amorphous Ge28As32S33Se7 | ML-r2SCAN+D3 (remark: a learned potential made the glass) | formation energy -0.08 eV per atom
Ge₁₇Si₇Te₅₄Se₂₂ glass | ML-r2SCAN+D3 (remark: a learned potential made the glass) | formation energy -0.03 eV per atom